Estimates, from a fitted model

# ML-estimated forbidden gap [electronvolts]; ML-estimated volume per atom [Å³]; ML-estimated static dielectric constant
Cu0.5GePb1.75Te0.01S3.99 = 1.53 23.6 33
AsInSr = 0.61 29.0 18
Mg$_{2}$Sn$_{0.25}$O$_{0.75}$S$_{4}$ = 2.68 19.41 9
KNb$_{2}$FSe$_{10}$ = 1.36 26.1 13
MnAg$_{2}$SnSe$_{4}$ (manganese silver tin selenide) = 1.28 26.6 11
I4/mcm Ca3AlSe4Cl = 3.60 25.1 12
BaCaSO (P6$_{3}$mc, no. 186) = 3.88 22.8 13
KAl$_{5}$PbO$_{9}$ (potassium aluminum lead oxide) = 4.70 13.93 11
Nd$_{1.92}$Y$_{0.08}$SO$_{2}$ = 4.30 18.29 15
Cs$_{4}$Tl$_{0.03}$Bi$_{0.97}$As$_{3}$Se$_{7}$ = 1.12 34.7 15
Cs4Hg0.8Cd0.2Se4HO0.5 = 1.82 35.0 9
Al$_{0.24}$Ga$_{0.76}$N (aluminum gallium nitride) = 3.91 11.22 10
Cd$_{0.2}$Ga$_{0.8}$Sb$_{0.64}$Se$_{0.36}$ = 0.93 27.4 14
MnEr$_{2}$Se$_{4}$ (manganese erbium selenide) (Fd$\bar{3}$m, no. 227) = 2.11 26.7 13
K$_{3}$Nd(AsSe$_{4}$)$_{2}$ (C2/c, no. 15) = 1.68 30.5 11
CaCu$_{3}$Ge$_{1.2}$Si$_{2.8}$O$_{12}$ (Im$\bar{3}$, no. 204) = 2.74 10.03 15
K$_{2}$Fe$_{0.04}$Ni$_{0.96}$Mo$_{2}$O$_{8}$ = 2.42 16.55 7.2
Cs2SCl6 = 2.74 29.6 6.7
ZnS0.9Se0.1 = 3.36 20.0 9
Ag0.6Li0.4BeAs = 0.93 15.08 19
Ga1.02Sb0.98Se0.3 = 0.74 27.4 17
ZnAl$_{1.34}$Ga$_{0.66}$O$_{4}$ (zinc aluminum gallium oxide) = 5.77 9.77 9
Li$_{2}$CdH$_{4}$(SO$_{5}$)$_{2}$ = 6.05 10.07 7.1
Rb$_{5}$Hg$_{2}$I$_{4}$Br$_{5}$ = 3.10 40.8 7.1
CsGdTe$_{4}$ (cesium gadolinium telluride) (P4/nbm, no. 125) = 0.97 37.2 13
Dy$_{2}$GeO$_{5}$ = 5.37 13.87 12
Rb$_{0.98}$K$_{0.02}$C (rubidium potassium carbide) = 4.21 29.4 6.7
NaSn0.92Ge0.08PS5 = 2.52 23.9 11
Ta$_{1.85}$Sb$_{0.15}$O$_{5}$ = 4.09 12.78 43
Na$_{2}$PO$_{3}$ = 6.42 12.86 6.7
KBaAsS$_{4}$ = 2.93 28.0 10
Ba2NiWS6 = 0.91 22.3 17